According to ML-r2SCAN, NiPdSi2 (P2_1/m) has a r2SCAN plasma frequency of 5.23 eV. At the ML-r2SCAN level, CuScRhSe4 (Imma) shows a ħω_p of 2.02 eV. At the ML-r2SCAN level, Sc4Al6Zn21Ru3Pt18 (Pmm2) shows a ħω_p of 3.52 eV. At the ML-r2SCAN level, Ba3Mg4Zn4 (Immm) shows a ħω_p of 3.35 eV. At the ML-r2SCAN level, Ta2Nb2In (C2/m) shows a ħω_p of 3.53 eV. According to ML-r2SCAN, La3Pd4Al2 (C2/m) has a ħω_p of 3.28 eV. According to ML-r2SCAN, Ba2Pd4AgSn3 (P-4m2) has a ħω_p of 4.17 eV. According to ML-r2SCAN+rVV10, LaYAsSe (R3m) has a ħω_p of 4.32 eV. At the ML-r2SCAN level, YNiSn2 (Pnma) shows a ħω_p of 3.04 eV. At the ML-r2SCAN level, Y2HfGe2 (P4/mbm) shows a ħω_p of 2.40 eV. According to ML-r2SCAN, Nb2CoTi (P4/mmm) has a ħω_p of 4.36 eV. According to ML-r2SCAN, Nb4Ru5Zn (P4/mmm) has a ħω_p of 3.83 eV. According to ML-r2SCAN, Al24FeCo3Pd12 (R-3m) has a ħω_p of 3.89 eV. At the ML-r2SCAN level, NiCuAg (P3m1) shows a ħω_p of 6.14 eV. According to ML-r2SCAN, Fe31Cu (Pmmm) has a ħω_p of 5.27 eV. According to ML-r2SCAN, Y5HfGa6 (Immm) has a ħω_p of 3.29 eV. According to ML-r2SCAN, BaYCu2Ge2 (P-3m1) has a ħω_p of 3.26 eV. According to ML-r2SCAN, Ca2La9Mn12Bi3P8 (P1) has a ħω_p of 0.85 eV. According to ML-r2SCAN, ZrCu4Ni3Bi8 (P4/mmm) has a ħω_p of 4.32 eV. According to ML-r2SCAN, Pd2Pt3Ag (P4/mmm) has a ħω_p of 6.15 eV. At the ML-r2SCAN level, Hf4MnMg3 (P4/mmm) shows a ħω_p of 2.96 eV. According to ML-r2SCAN, YLaMg2Ni (P4/mmm) has a ħω_p of 3.59 eV. According to ML-r2SCAN, NaCuSb (P4/nmm) has a r2SCAN plasma frequency of 4.65 eV. At the ML-r2SCAN level, Zr3NbP8 (Pm) shows a ħω_p of 2.46 eV. According to ML-r2SCAN, Sc11Si5Ge5 (I4/mmm) has a ħω_p of 1.66 eV. According to ML-r2SCAN, Ta2Nb2Ga2CoN (P4mm) has a ħω_p of 2.83 eV. At the ML-r2SCAN level, La3Os (Cmcm) shows a ħω_p of 2.71 eV. According to ML-r2SCAN+rVV10, HfSn15Te16 (R-3m) has a ħω_p of 0.91 eV. According to ML-r2SCAN, V4Mn5Pd (P4/mmm) has a ħω_p of 3.71 eV. At the ML-r2SCAN level, Cu6GaTi (P3m1) shows a ħω_p of 4.02 eV. At the ML-r2SCAN level, La15Mn4In6Ga9Si6 (Cmcm) shows a ħω_p of 1.30 eV. According to ML-r2SCAN, Li3Hf3Mg5AlPd10 (I4/mmm) has a ħω_p of 4.77 eV.